Estimates for ideal, clean interfaces

{"formula": "chrome carbide (001) on trititanium aluminide (202̄1)", "xc": "ML-predicted r2SCAN+rVV10", "work of separation [J/m²]": 4.95}
{"formula": "platinum digermanide (101) on Rb₂HgO₂(001)", "xc": "ML-predicted r2SCAN+rVV10", "remark": "this method failed a lab check: work of separation", "work of separation [J/m²]": 0.36}
{"formula": "tungsten carbide (101̄0) on InPS₄(100)", "xc": "ML-predicted r2SCAN+rVV10", "remark": "this method failed a lab check: work of separation", "work of separation [J/m²]": 1.17}
{"formula": "NdHg(100) on titanium nitride (100)", "xc": "ML-predicted r2SCAN+rVV10", "work of separation [J/m²]": 1.65}